Machine-learned estimates follow: all values approximate what the named method would give, and none is a calculation or measurement. Some random noise has been added.

Within the ML-r2SCAN approximation, the relaxed work of separation (impurity left on the energetically preferred surface) for Ir (111) on OsB₂ (210) with 1.0e15 atoms/cm² of oxygen where the two meet (remark: not checked against measurements) takes the value 0.72 J m-2.
For Pd on W's site next to Re on W's site in 2H-WS2 (P63/mmc), we find the ML-HSE06 binding energy of the complex for neutral pair from neutral constituents (> 0 is attractive) to be about 0.4 eV.
For an overlayer of Sn (100) on WB (110) with chlorine at a coverage of 3/4 ML at the buried interface (remark: not checked against measurements), ML-r2SCAN gives the work of adhesion (energy per area to part the interface into relaxed surfaces, leaving the impurity where the energy is lower) as 0.1 J m-2.
In this work, the solute segregation energy (energy with the dopant at its preferred interface site less that with it in the semiconductor) for the As_Si substitutional defect at the interface that Si (001) forms with RhGe (MnP type) (remark: an idealized interface) at the ML-r2SCAN level is about -0.61 eV.
If you need the interface segregation energy (referenced to the dopant inside the semiconductor, negative if the best interface site attracts it) for the magnesium-on-Ge substitution located at the Ge (001)/LaSi (FeB type) boundary (remark: an idealized interface), ML-r2SCAN gives -1.70 eV.
In the case of interstitial iron at the interface of Si (001) with an overlayer of HfTiO₄ (remark: an idealized interface; a learned potential made the glass), the interface segregation energy from ML-r2SCAN is about 0.1 eV.
The table lists the ML-r2SCAN best-site segregation energy for MoAl₅ on Ge (111) with arsenic substituting for Ge at the interface (remark: an idealized interface) as -1.7 eV.
For the Ru (0001)/MoO₂ (010) interface after the addition of 11.2 atoms/nm² of hydrogen (remark: this method has passed no lab check, and failed one on pairs that react), ML-r2SCAN+rVV10 gives the impurity-modified work of separation as 1.2 J m-2.
For the segregation energy (final minus initial energy as the dopant leaves the semiconductor interior for the best interface site) for an extra carbon atom between lattice sites located at the SiGe (001)/ReSi boundary (remark: an idealized interface), the ML-r2SCAN value is -2.3 eV.
Density functional theory with ML-r2SCAN+rVV10 puts the work of separation (relaxed separated slabs minus the joined interface, per unit area, with the impurity on its preferred side) for Cr (110) on Ni₂Si (100) with 1.2e15 chlorine atoms per square centimetre where the two meet (remark: this method has passed no lab check, and failed one on pairs that react) at about 0.9 J m-2.
Density functional theory with ML-HSE06 puts the sequential binding energy (energy with which the preformed neutral cluster holds one further neutral interstitial) for the complex formed when an extra chromium atom between lattice sites joins a complex of one vacancy and three Te on adjoining lattice sites in Si at about 1.3 eV.
At the ML-r2SCAN level, the bulk-to-interface transfer energy (dopant energy at the best interface site minus that in the semiconductor) for a single beryllium atom replacing Si at the Y₅Ge₃ (Mn5Si3 type)/Si (001) interface (remark: an idealized interface) is about -2.10 eV.
This section concerns the H-F pair (H_{Si}–F_{i}) in zinc-blende SiGe (#216, ordered alloy phase), whose pair binding energy (neutral pair from neutral constituents, energy released on pairing) in ML-HSE06 is 1.4 eV.
Evaluating the relaxed work of separation (impurity left on the energetically preferred surface) for a film of Ga (010) on rutile-type TiO₂ (110) with silicon at a coverage of 0.44 ML at the interface (remark: this method failed a lab check: a work of adhesion's change between two substrates) with ML-r2SCAN+rVV10 gives about 1.21 J m-2.
